These calculated values have been blurred a little, so none is exact.

Estimated energy on the substitutional site in the first atomic layer of Si relative to the main interface site for N substituting for Ge or Si at the Ge/Si(110) heterointerface (1.59×10¹⁴ cm⁻²) (remark: another sort of site lies lower) (approximate DFT-HSE06): 0.03 eV.
System: diffusion of the S(Si)-V(Si) complex in 3C-SiC (neutral charge state, unpaired electrons: 2); functional: approximate DFT-r2SCAN; Em (3D): 4.53 eV.
For migration of the Na interstitial in bulk 2H-WS2 (1+ charge state) (remark: r2SCAN's barrier changed by -0.16 eV from the smaller supercell to the larger, so it may not be converged in the cell's size), the approximate DFT-r2SCAN migration barrier in the (0 0 1) plane is about 1.51 eV.
The binding energy for neutral pair from neutral constituents (positive means attraction) that approximate DFT-HSE06 assigns to the Cu(Zn)–H(i) pair in wurtzite ZnO is about 1.22 eV.
For a CdMgS (Cd content 75%)/HgZnS (Hg content 25%) heterostructure grown on GaAs(001), the approximate HSE06 with spin–orbit coupling CBO (Hg0.25Zn0.75S relative to Cd0.75Mg0.25S) is about 0.2 eV.
If you need the binding energy for EF at the CBM (positive means attraction) for the C(O)–V(O) pair in beta-Ga2O3 (C2/m, no. 12), approximate DFT-HSE06 gives 1.1 eV.
According to approximate r2SCAN with HSE06 band edges, the φBp for largely disordered Ba on Al2O3, interfacial oxygen 2 nm⁻² (remark: a learned potential made the glass; doubtful) equals about 5.09 eV.
